amorphous SiO2/HfO2 with an oxide layer of 75% Ge and 25% Nd was studied in ML-r2SCAN meta-GGA (remark: a learned potential made the glass; this method failed a lab check; the HfO2 is largely crystalline), where its gate threshold voltage shift equals -0.20 V.

Within ML-r2SCAN meta-GGA, amorphous SiO2/HfO2 with a mixed-oxide dipole layer (50% Al, 50% Bi) (remark: a learned potential made the glass; this method failed a lab check; the HfO2 is largely crystalline) is found to have a gate threshold voltage shift of -0.35 V.

Within ML-r2SCAN meta-GGA, amorphous SiO2/HfO2 with a mixed-oxide dipole layer (75% Sc, 25% Mg) (remark: a learned potential made the glass; this method failed a lab check; the HfO2 is largely crystalline) is found to have a gate threshold voltage shift of -0.19 V.

amorphous SiO2/HfO2 with a mixed-oxide dipole layer (75% Mo, 25% Na) was studied in ML-r2SCAN meta-GGA (remark: a learned potential made the glass; this method failed a lab check; the HfO2 is largely crystalline), where its gate threshold voltage shift equals -0.76 V.